Machine-learning estimates, not calculations

P63/mmc Pt2B(0001) on Fm-3m Rb2S(111) | ML-predicted r²SCAN+rVV10 (remark: this method failed a lab check: work of separation) | work of separation (WoS): 0.49 J/m2
Ba$_2$SnO$_4$ (001)/CaCl$_2$ (100) | ML-predicted r²SCAN+rVV10 | work of separation (WoS): 0.23 J/m2
Hf (0001)/PtCoO$_2$ (11$\bar{2}$0) stack | ML-predicted r²SCAN+rVV10 (remark: this method has passed no lab check, and failed one on pairs that react) | interfacial cleavage energy: 4.8 J/m2
LaSe (100)/TmOI (001) | ML-predicted r²SCAN+rVV10 (remark: this method failed a lab check: work of separation) | work of separation (WoS): 0.67 J/m2
TlSe (211)/SiSe$_2$ (110) | ML-predicted r²SCAN+rVV10 | work of separation (WoS): 0.25 J/m2
Bi$_2$Se$_3$ (0001)/LaSeF (0001) | ML-predicted r²SCAN+rVV10 | work of separation (WoS): 0.34 J/m2
Hf$_5$Te$_4$ (100)/Pd$_4$Se (100) | ML-predicted r²SCAN+rVV10 | work of separation (WoS): 2.45 J/m2
PtSi (011)/ThOTe (001) | ML-predicted r²SCAN+rVV10 (remark: this method failed a lab check: work of separation) | work of separation (WoS): 0.64 J/m2
NbAu$_2$ (10$\bar{1}$0)/K$_2$S (111) | ML-predicted r²SCAN+rVV10 (remark: this method failed a lab check: work of separation) | work of separation (WoS): 1.3 J/m2
P63/mmc Re(10-10) on Fm-3m SrSe(100) | ML-predicted r²SCAN+rVV10 (remark: this method failed a lab check: work of separation) | work of separation (WoS): 1.6 J/m2
LaBi (100)/LaNbO$_4$ (110) | ML-predicted r²SCAN+rVV10 (remark: this method failed a lab check: work of separation) | work of separation (WoS): 0.8 J/m2
In (001)/CuSe$_2$ (010) | ML-predicted r²SCAN+rVV10 | work of separation (WoS): 1.09 J/m2
PtAl (110)/CuInTe$_2$ (110) | ML-predicted r²SCAN+rVV10 (remark: this method failed a lab check: work of separation) | work of separation (WoS): 1.46 J/m2
TaVO$_5$ (100)/GeS (100) | ML-predicted r²SCAN+rVV10 | work of separation (WoS): 0.18 J/m2
SrHfO$_3$ (010)/cubic PbTiO$_3$ (110) | ML-predicted r²SCAN+rVV10 | work of separation (WoS): 1.6 J/m2
VP (10$\bar{1}$0)/HfMo$_2$ (111) | ML-predicted r²SCAN+rVV10 | work of separation (WoS): 4.23 J/m2
I-42m V3S(100) on Fm-3m Cu(111) | ML-predicted r²SCAN+rVV10 | work of separation (WoS): 2.9 J/m2
Pnma NiGe(101) on P63/mcm Hf5Ge3(10-11) | ML-predicted r²SCAN+rVV10 | work of separation (WoS): 3.36 J/m2
Pt (111)/ScGe$_2$ (021) | ML-predicted r²SCAN+rVV10 | work of separation (WoS): 3.78 J/m2
Er (10$\bar{1}$0)/CaGeN$_2$ (110) | ML-predicted r²SCAN+rVV10 (remark: this method failed a lab check: work of separation) | work of separation (WoS): 2.78 J/m2
PdSb$_2$ (110)/NiSi$_2$ (110) | ML-predicted r²SCAN+rVV10 | work of separation (WoS): 1.9 J/m2
RuAl (110)/PbSb$_2$O$_6$ (10$\bar{1}$1) | ML-predicted r²SCAN+rVV10 (remark: this method failed a lab check: work of separation) | work of separation (WoS): 2.21 J/m2
In (001)/SrGd$_2$O$_4$ (001) | ML-predicted r²SCAN+rVV10 (remark: this method failed a lab check: work of separation) | work of separation (WoS): 0.76 J/m2
Cc Cu2SiSe3(010) on Cmcm TlI(001) | ML-predicted r²SCAN+rVV10 | work of separation (WoS): 0.38 J/m2
body-centered cubic W (110)/FePt (100) | ML-predicted r²SCAN+rVV10 | work of separation (WoS): 5.1 J/m2
P63/mmc Pm(0001) on P42/mnm GeO2(110) | ML-predicted r²SCAN+rVV10 (remark: this method failed a lab check: work of separation) | work of separation (WoS): 2.72 J/m2
TbTe (100)/BaZnO$_2$ (01$\bar{1}$2) | ML-predicted r²SCAN+rVV10 (remark: this method failed a lab check: work of separation) | work of separation (WoS): 1.15 J/m2
Rh (111)/LaScO$_3$ (010) stack | ML-predicted r²SCAN+rVV10 (remark: this method failed a lab check: a work of adhesion's change between two substrates) | interfacial cleavage energy: 1.58 J/m2
Y$_4$C$_5$ (110)/SrMg$_2$As$_2$ (0001) | ML-predicted r²SCAN+rVV10 (remark: this method failed a lab check: work of separation) | work of separation (WoS): 1.11 J/m2
YPt$_3$ (110)/Pt$_3$Si (10$\bar{1}$) | ML-predicted r²SCAN+rVV10 | work of separation (WoS): 3.82 J/m2
P4/mmm MnPt(110) on Pm-3m LaCd(111) | ML-predicted r²SCAN+rVV10 | work of separation (WoS): 2.72 J/m2
CuPd (110)/Y-ended YB$_2$ (0001) stack | ML-predicted r²SCAN+rVV10 (remark: this method has passed no lab check, and failed one on pairs that react) | interfacial cleavage energy: 3.64 J/m2